Estimates, from a fitted model

Columns: ML-estimated elastic constant C12 [GPa]; ML-estimated thermal expansion coefficient [10⁻⁶ K⁻¹]; ML-estimated atomic volume [Å³]; ML-estimated Hill shear modulus [gigapascals]
ZrC0.656N0.164 = 100 7.0 13.81 145
Al0.01Mo0.99 = 160 5.2 15.49 126
RbMn2Cl5 = 16 25.2 26.8 8.9
ErAsO4 = 47 5.4 12.83 62
Y2PI6Cl3 = 8 27.1 37.2 7.0
LaSn2SbF12 = 25 16.6 16.39 15.5
Ti0.85V0.15 = 90 8.9 16.98 41.9
SBr4 = 4.8 38.3 32.7 4.77